Output of a DFT surrogate for possibly hypothetical materials (not first-principles results)

(010) C6H10Cu2Si20 surface (P21/c), from the bulk band edges
functional: ML-hybrid DFT (HSE06)
ionization potential: 4.83 eV

Sr2PdIn3 (P3m1)
functional: ML-DFT (r2SCAN)
shear modulus: 21.8 GPa

B2O2S (Pnnm), oxygen–sulfur anti-site defect pair, charge: 0
functional: ML-DFT (r2SCAN)
energy to exchange two nearby atoms: 2.78 eV

CePd5In2 (I4/mmm)
functional: ML-DFT (r2SCAN)
shear modulus: 44.5 GPa

TiN(100)/ML PbI2 junction
functional: ML-r2SCAN+rVV10 with HSE06 band edges
remark: this method failed a lab check
electron barrier: -0.59 eV

Mo(110)/ML HfSe2 junction
functional: ML-r2SCAN+rVV10
unrelaxed work of separation: 1.57 J/m²

P3221 SiO2(10-10) on I-4 Cu2ZnSnS4(100)
functional: ML-r2SCAN+rVV10
remark: this method failed a lab check
work of separation: 1.79 J/m²

Mg3MoN4 (P-43m)
functional: ML-hybrid DFT (HSE06)
formation energy: -0.76 eV per atom

Rh2AuIn2 (P4/mbm)
functional: ML-DFT (r2SCAN)
predicted band gap: 0.00 eV

O in Pt at 900 K
functional: ML-DFT (r2SCAN)
free energy of segregation to grain boundaries: -0.46 eV

MgCdCS4 (Pnma), C on Mg's site
functional: ML-r2SCAN with HSE06 band edges
remark: further charges may be stable
transition level above valence band (+1/0): 0.91 eV

δ-Ni2Si(001)/cubic ZnFe2O4(110)
functional: ML-r2SCAN+rVV10 with HSE06 band edges
remark: this method failed a lab check
electron barrier: 0.98 eV

LaF3 (lanthanum(III) fluoride) (P63/m)
functional: ML-DFT (r2SCAN)
mean electron effective mass: 24.3 electron masses

TlCd2F5 (Cmcm)
functional: ML-DFT (r2SCAN)
predicted band gap: 3.65 eV

La0.5Y0.5ScO3–SrSnO3 heterointerface on SrZrO3(001)
functional: an ML model of a dielectric-dependent hybrid + spin-orbit coupling
remark: this method failed a lab check
electron barrier from the first layer into the second: -2.70 eV

Sr2AlSbO6 (Fm-3m), O migration by the vacancy mechanism, charge: -2, path: the easiest
functional: ML-HSE06 on a learned potential's paths
migration barrier: 0.80 eV